Machine-learning estimates, not calculations

monoclinic HfO2, Ag on Hf's site next to Ca on Hf's site / estimated HSE06 (remark: shallow levels aren't counted) / ε(-3/-4) above the valence band maximum: 2.42 eV
SiC, -2 state of Zn(C) diffusing via V(C), 4H / ML-predicted HSE06 / migration energy: 4.51 eV
Hf0.5Zr0.5O2 in hafnia's polar orthorhombic form, with Hf and Zr in alternate (001) planes, Hf vacancy beside Be substituting for Hf / surrogate HSE06 (remark: shallow levels aren't counted) / ε(-4/-6) − E_V: 2.43 eV
theta-Al2O3, complex of Ga on the Al sublattice and substitutional Cd on the Al site at nearest-neighbour separation / estimated HSE06 (remark: shallow levels aren't counted) / location of ε(0/-1) above the valence band edge: 0.99 eV